* Sr₄Ti₈Mn₃ZnS₂₄ (space group C2/m), Va_S⁰, at the S-rich extreme: ML-r2SCAN E_form 2.09 eV